Approximate values from a learned model (not first-principles results).

crystal	functional	contact potential difference Φ(NbO) − Φ(ZrRh3) [eV]
Pm-3m NbO(110) on Pm-3m ZrRh3(100)	ML-r2SCAN+rVV10	-2.2